Machine-learning estimates, not calculations

formula & symmetry & case & method & remark & result \\
\hline
o-hafnium oxide & Pca2$_1$ & Cr$_{i}$–Li$_{i}$ complex & estimated HSE06 hybrid DFT & shallow levels aren't counted & (+4/+5) thermodynamic transition level above the valence band edge 1.17 eV \\
zinc-blende InP & F-43m & Mn on In's site next to interstitial F & ML-HSE06 hybrid DFT & - & complex binding energy (E$_F$ = E$_v$ + E$_g$/2, positive = bound) 0.19 eV \\
wurtzite gallium nitride & - & Cd$_{Ga}$–Na$_{Ga}$ complex & ML-predicted HSE06 hybrid DFT & - & complex binding energy (neutral pair from neutral constituents, positive = bound) 0.61 eV \\
3C-silicon carbide & - & V$_{C}$-mediated Re$_{C}$ diffusion, q=-2 & ML-predicted r2SCAN meta-GGA & - & migration barrier 4.38 eV \\
cubic diamond (carbon) & - & Be$_{C}$–K$_{i}$ complex & ML-HSE06 hybrid DFT & - & complex binding energy ((Be$_{C}$–K$_{i}$)$^{0}$ from Be$_{C}^{-1}$ + K$_{i}^{+1}$, positive = bound) 2.4 eV \\
beta-gallium oxide & - & Sn$_{Ga}$–Cu$_{i}$ complex & ML-predicted HSE06 hybrid DFT & - & complex binding energy (n-type limit, E$_F$ = E$_c$, positive = bound) 0.8 eV \\
α-quartz SiO2 & P3221 & interstitial K next to interstitial Li & ML-HSE06 hybrid DFT & - & complex binding energy ((K$_{i}$–Li$_{i}$)$^{+2}$ from K$_{i}^{+1}$ + Li$_{i}^{+1}$, positive = bound) -1.02 eV \\
zinc-blende gallium antimonide & - & interstitial tin diffusion, q=0 & ML-HSE06 hybrid DFT & - & migration barrier 0.84 eV \\
Ge & Fd-3m & K migration by the interstitial mechanism, diamond-cubic, charge +1 & ML-estimated r2SCAN meta-GGA & - & migration barrier 1.31 eV \\
wurtzite aluminum nitride & P6$_3$mc & P$_{Al}$–P$_{N}$ complex & ML-predicted HSE06 hybrid DFT & shallow levels aren't counted & (-2/0) thermodynamic transition level below the conduction band edge 0.68 eV \\
garnet YAG & - & interstitial chromium diffusion, q=+3 & estimated r2SCAN meta-GGA & - & migration barrier 1.18 eV \\
rock-salt magnesium oxide & - & Ga$_{Mg}$–Zr$_{Mg}$ complex & ML-predicted HSE06 hybrid DFT & - & complex binding energy (n-type limit, E$_F$ = E$_c$, positive = bound) 0.58 eV \\
baddeleyite (zirconia) & - & Cl$_{O}$–Cu$_{Zr}$ complex & ML-predicted HSE06 hybrid DFT & - & complex binding energy ((Cl$_{O}$–Cu$_{Zr}$)$^{+3}$ from Cl$_{O}^{+3}$ + Cu$_{Zr}^{0}$, positive = bound) 2.03 eV \\
HfSiO4 & I41/amd & Mg on Hf's site next to Sb on Si's site & ML-HSE06 hybrid DFT & - & complex binding energy (neutral pair from neutral constituents, positive = bound) 5.18 eV \\
ZrSiO4 & I41/amd & Mn on Zr's site next to Na on Si's site & surrogate HSE06 hybrid DFT & - & complex binding energy ((Mn$_{Zr}$–Na$_{Si}$)$^{0}$ from Mn$_{Zr}^{0}$ + Na$_{Si}^{0}$, positive = bound) 1.34 eV \\
tetragonal SrTiO3 & I4/mcm & In on Sr's site next to Sc on Sr's site & estimated HSE06 hybrid DFT & - & complex binding energy (Fermi level at the host's own trapped hole's level, positive = bound) -0.03 eV \\
zinc-blende GaP & F-43m & C on P's site next to O on P's site & estimated HSE06 hybrid DFT & - & complex binding energy ((C$_{P}$–O$_{P}$)$^{-1}$ from C$_{P}^{-1}$ + O$_{P}^{0}$, positive = bound) 0.15 eV \\
silicon-I & - & Co$_{i}$–Co$_{i}$ complex & surrogate HSE06 hybrid DFT & shallow levels aren't counted & (0/+1) thermodynamic transition level below the conduction band edge 0.37 eV \\
A-lanthanum oxide & - & Ga$_{La}$–Zn$_{La}$ complex & ML-estimated HSE06 hybrid DFT & shallow levels aren't counted & (-1/0) thermodynamic transition level above the valence band edge 0.92 eV \\
beta-silicon nitride & P6$_3$/m & O$_{N}$–Cr$_{i}$ complex & ML-predicted HSE06 hybrid DFT & shallow levels aren't counted & (-1/0) thermodynamic transition level above the valence band edge 3.88 eV \\
hexagonal boron nitride & - & Ti$_{B}$–Ni$_{i}$ complex & estimated HSE06 hybrid DFT & - & complex binding energy (E$_F$ = E$_v$ + E$_g$/2, positive = bound) 1.09 eV \\
sapphire (alumina) & - & V$_{Al}$–Cr$_{i}$ complex & estimated HSE06 hybrid DFT & - & complex binding energy ((V$_{Al}$–Cr$_{i}$)$^{-2}$ from V$_{Al}^{-3}$ + Cr$_{i}^{+1}$, positive = bound) 2.61 eV \\
cuprite cuprous oxide & - & K$_{i}$–Ni$_{i}$ complex & ML-estimated HSE06 hybrid DFT & shallow levels aren't counted & (+1/+2) thermodynamic transition level above the valence band edge 0.32 eV \\
bixbyite indium oxide & Ia-3 & As$_{O}$–Zn$_{In}$ complex & surrogate HSE06 hybrid DFT & shallow levels aren't counted & (0/+2) thermodynamic transition level above the valence band edge 2.21 eV \\